Rough figures, taken from calculations and perturbed at random

Within approximate hybrid DFT (HSE06), a Si vacancy in β-silicon nitride (remark: v_Si can rearrange into a lower defect) is found to have a transition level above valence band (0/-1) of 0.92 eV.
Within approximate hybrid DFT (HSE06), a defect pair of a Ti-for-Al substitution and a La-for-Al substitution in α-alumina is found to have a binding energy (positive if they attract) (La_Al(0) + Ti_Al(-1) → La_Al–Ti_Al(-1)) of 0.26 eV.
Within approximate DFT (r2SCAN), S_i migration in wurtzite beryllium oxide [#186] (q = +2) is found to have a migration barrier (along [1 1 0]) of 0.48 eV.
Cu_i migration in 4H-silicon carbide [#186] (q = +1) was studied in approximate DFT (r2SCAN), where its migration barrier (in all three dimensions) equals 1.58 eV.
Within approximate hybrid DFT (HSE06), a defect pair of a Ti-for-Zr substitution and a C-for-O substitution in monoclinic zirconia (remark: some electrons of C_O–Ti_Zr(-3) may be the host's own) is found to have a transition level above valence band (-2/-3) of 4.56 eV.
Within approximate DFT (r2SCAN), Ti_i migration in hexagonal lanthanum oxide [#164] (q = +4) (remark: The lowest form's or the saddle's largest moves, in the smaller cell and then in HSE06, add up to over 0.8 Å, so HSE06's value is less sure) is found to have a migration barrier (within the (0 0 1) plane) of 0.56 eV.
A defect pair of a Ge-for-Ga substitution and a Be-for-Ga substitution in β-gallium oxide was studied in approximate hybrid DFT (HSE06), where its binding energy (positive if they attract) (between neutral defects) equals 3.15 eV.
Pd_i migration in rutile germanium dioxide [#136] (q = +2) was studied in approximate DFT (r2SCAN), where its migration barrier (along [0 0 1]) equals 0.6 eV.
A defect pair of a N-for-S substitution and a Cl-for-S substitution in 2H-molybdenum disulfide was studied in approximate hybrid DFT (HSE06), where its binding energy (positive if they attract) (Fermi level at mid-gap) equals 0.65 eV.
Within approximate DFT (r2SCAN), C migration by the interstitial mechanism in Y3Al5O12 [Ia-3d] (garnet, charge +4) is found to have a migration barrier (in all three dimensions) of 2.62 eV.
A defect pair of a Si-for-Sc substitution and a Si-for-Sc substitution in C-type scandium oxide was studied in approximate hybrid DFT (HSE06), where its binding energy (positive if they attract) (Si_Sc(+1) + Si_Sc(+1) → Si_Sc–Si_Sc(+2)) equals -0.09 eV.
S on Si's site next to Te on Si's site in diamond cubic Si [Fd-3m] was studied in approximate hybrid DFT (HSE06), where its transition level above valence band (+1/0) equals 1.28 eV.